Machine-learning estimates for known or invented materials

Task: estimate the ML-HSE06 result for GeP₂S (Pmm2).
Answer: predicted band gap 0.19 eV

Task: estimate the ML-HSE06 result for Bi3SbO6 (Cmc21).
Answer: predicted band gap 2.83 eV

Q: What does ML-HSE06 give for TiAlYBaO₆ (Cm)?
A: The predicted band gap is 4.14 eV.

Q: What does ML-HSE06 give for NiPt2 (I4/mmm)?
A: The predicted band gap is 0.00 eV.

Task: estimate the ML-HSE06 result for C₂₂H₂₂N₄NiO₄ (P-1).
Answer: predicted band gap 3.51 eV

Q: What does ML-HSE06 give for NaBa₂F₈ (P1)?
A: The predicted band gap is 2.72 eV.

Q: What does ML-GW (G0W0 from r2SCAN) give for Lu₂Sr₃O₆ (I4/mmm)?
A: The predicted band gap is 4.70 eV.

Q: What does ML-HSE06 give for HgYCsSe₃ (Cmcm)?
A: The predicted band gap is 2.32 eV.

Task: estimate the ML-HSE06 result for ScH₂BrCl₂ (Cmcm).
Answer: predicted band gap 3.92 eV

Q: What does ML-HSE06 give for YSc₃B₄O₁₂ (P-1)?
A: The predicted band gap is 6.36 eV.

Q: What does ML-HSE06 give for K2Ti3O7 (P21/m)?
A: The predicted band gap is 4.74 eV.

Q: What does ML-HSE06 give for CuZnO(AsO4) (Pnnm)?
A: The predicted band gap is 2.17 eV.

Task: estimate the ML-HSE06 result for HfGeS₃ (R-3).
Answer: predicted band gap 1.27 eV

Task: estimate the ML-HSE06 result for PtIrCsSi₂ (I-4m2).
Answer: predicted band gap 0.00 eV

Q: What does ML-HSE06 give for InRb₂Cs₃I₆ (C2/m)?
A: The predicted band gap is 3.81 eV.

Q: What does ML-HSE06 give for CuCrO4 (P2/m)?
A: The predicted band gap is 2.22 eV.